ML estimates for materials that may not exist (not calculations)

We ran ML-r2SCAN on non-crystalline 75.8SiO2·13.7B2O3·5.6P2O5·5Li2O (remark: a learned potential made the glass) and found that its ε(0) is 4.09.

When La and Sr on each other's sites in La6Sr2Mg [C2/m, no. 12] (charge: 0) is calculated with ML-r2SCAN, the close anti-site pair energy is -0.07 eV.

We ran ML-r2SCAN+rVV10 with HSE06 band edges on I4/mmm Ca2ZnN2(001) on I-42d AgInS2(101) and found that its valence band offset E_v(Ca2ZnN2) − E_v(AgInS2) is 1.03 eV.

When a gallium-on-barium antisite defect (Ga_Ba) in BaGa2O4 [R3, no. 146] is calculated with ML-HSE06 (remark: further charges may be stable), the E(0/-) - E_VBM is 3.23 eV.

When Ba3La2O6 [C2/m] is calculated with ML-HSE06, the enthalpy of formation is -2.94 eV/atom.

We ran ML-r2SCAN+rVV10 with HSE06 band edges on Pnma SrCaSi(001) on F-43m ZnTe(110) and found that its valence band offset E_v(SrCaSi) − E_v(ZnTe) is 0.80 eV.

We ran ML-HSE06 on FeAuS2 [R-3m, no. 166] and found that its estimated bandgap energy is 1.05 eV.

When Cs2FeMoS4 [Fddd] is calculated with ML-r2SCAN+rVV10, the hole effective mass m_h* is 2.83 m0.